# Approximate values from a learned model for real and hypothetical materials

When rock-salt TbAs (100)/hexagonal BaAgSb (101̄0) is calculated with ML-r2SCAN+rVV10 with HSE06 band edges (remark: this method failed a lab check; 4f levels left out), the Ec − EF at the interface is 0.6 eV. When a film of TaNi₂ on Si (110), with interfacial Se is calculated with ML-r2SCAN with HSE06 band edges (remark: this method failed a lab check), the Ec − EF at the interface is 0.4 eV. When orthorhombic intermetallic La₁₄Ga₃₆PdAu₁₄ (Cmmm, No. 65) is calculated with ML-r2SCAN meta-GGA, the shear modulus G is 44 GPa. We ran ML-r2SCAN+rVV10 with HSE06 band edges on CuAu(101) on LaGaO3(010) (orthorhombic perovskite structure) and found that its Ec − EF at the interface is 3.2 eV. When orthorhombic SrYAgSe₂S (Cmcm, No. 63) is calculated with ML-r2SCAN meta-GGA, the estimated bandgap is 1.8 eV. We ran ML-r2SCAN meta-GGA on La2GeS5 (Pbam) and found that its formation energy is -1.7 eV/atom. We ran ML-r2SCAN+rVV10 with HSE06 band edges on monolayer InSe on Ti2CCl2 (remark: this method failed a lab check) and found that its Ec − EF at the interface is 0.7 eV. We ran ML-r2SCAN meta-GGA on tetragonal RbMn₄GeO₂Te₂ (P4/mmm, No. 123) and found that its estimated bandgap is 0.1 eV. We ran ML-r2SCAN meta-GGA on amorphous ZrO₂ covered by crystalline AlCr (remark: a learned potential made the glass) and found that its work of separation with slabs frozen at the interface geometry is 2.7 J m-2. When Fe incorporated on the H sublattice (Fe_H) in triclinic C₁₅H₁₃NO₅S (P1̄, No. 2) is calculated with ML-HSE06 hybrid DFT (remark: further charges may be stable), the (+/0) thermodynamic transition level above the valence band edge is 1.4 eV. When monoclinic silver copper rhodium oxide (Ag₂CuRhO₄) (P2/m, No. 10) is calculated with ML-r2SCAN+rVV10, the formation energy is -0.7 eV/atom. We ran ML-r2SCAN meta-GGA on Pr10Hf15Os6Ru9 (Immm) and found that its ωp is 2.2 eV. When a film of Li (110) on rock salt-structured KBr (001) is calculated with ML-r2SCAN+rVV10 with HSE06 band edges, the Ec − EF at the interface is 0.9 eV. When cubic silver ruthenium oxide (Ag₂Ru₂O₇) (Fd3̄m, No. 227) is calculated with ML-r2SCAN meta-GGA, the estimated bandgap is 0.0 eV. When a film of Cd (0001) on CrB-structured YSi (010) is calculated with ML-r2SCAN+rVV10 (remark: this method failed a lab check), the work of separation W_sep is 1.5 J m-2. We ran ML-r2SCAN with HSE06 band edges on antisite N on the C sublattice (N_C) in orthorhombic Ta(CN₂)N (Pmn2₁, No. 31) (in the growth that favours it most) (remark: further charges may be stable) and found that its defect formation enthalpy with the Fermi energy at midgap is 2.0 eV. When RuSb3 (Pm-3m) is calculated with ML-r2SCAN meta-GGA, the bulk elastic modulus is 104 GPa. When orthorhombic SbTeI (Pnma, No. 62) is calculated with ML-r2SCAN and r2SCAN+rVV10, the ion-clamped dielectric constant is 12. When a film of TiAl₃ on AlP (001) is calculated with ML-r2SCAN with HSE06 band edges (remark: this method failed a lab check), the Ec − EF at the interface is 0.5 eV. When the (101̄2) surface of hexagonal Mo₂GeN (P6₃/mmc, No. 194) is calculated with ML-r2SCAN meta-GGA, the specific surface energy is 1.6 J m-2. When monolayer PtS2 on Ru(11-20) is calculated with ML-r2SCAN+rVV10 with HSE06 band edges (remark: this method failed a lab check), the Ec − EF at the interface is 1.8 eV. When the (11-22) surface of CsTh2As3 (P63/mmc) (from the bulk band edges) is calculated with ML-HSE06 hybrid DFT, the ionization energy is 4.0 eV. We ran an ML model of the study of adsorption in HSE06 (starting from r2SCAN's structures) on the (13-3) surface of Be2SbN3 (Cc) and found that its ΔE_ads(OH) at the HSE06 level is -0.1 eV. We ran ML-r2SCAN with HSE06 band edges on a film of La₅Si₃ on InAlAs₂ (001) (remark: this method failed a lab check) and found that its Ec − EF at the interface is 0.2 eV. We ran ML-r2SCAN+rVV10 with HSE06 band edges on a film of V (110) on antifluorite-structured Na₂O (110) and found that its Ec − EF at the interface is -0.1 eV. We ran ML-DD-r2SCANH with spin-orbit coupling on monoclinic sodium bismuth oxide (NaBiO₂) (C2/c, No. 15) and found that its estimated bandgap is 2.5 eV. When the (010) surface of orthorhombic potassium cadmium bismuth telluride (KCdBiTe₃) (Cmcm, No. 63) is calculated with ML-r2SCAN+rVV10, the specific surface energy is 0.3 J m-2. When monoclinic Cs₂ZnSiSe₄ (C2/c, No. 15) (temperature: 300) is calculated with ML-r2SCAN+rVV10, the direction-averaged phonon thermal conductivity of the isotopically pure crystal at room temperature from the Boltzmann transport equation with r2SCAN is 0.4 W/m·K. We ran ML-r2SCAN meta-GGA on Fe3Si on amorphous HfSiO4 with 4.5 O/nm² between them (remark: a learned potential made the glass; this method failed a lab check) and found that its gate electrode EWF is 5.0 eV. When O migration by the interstitial mechanism in Ca3SnO (Pm-3m) (path: the easiest) is calculated with ML-r2SCAN+rVV10 on a learned potential's paths, the Em is 0.6 eV. When Sn incorporated on the Sb sublattice (Sn_Sb) in hexagonal indium antimonide (InSb) (P6₃mc, No. 186) is calculated with ML-r2SCAN+rVV10 with HSE06 band edges (remark: further charges may be stable), the (0/-) thermodynamic transition level above the valence band edge is 0.0 eV. We ran ML-r2SCAN+D3 on a-S₄₀Se₂₃Sb₂₀As₁₇ (remark: a learned potential made the glass) and found that its formation energy is -0.1 eV/atom.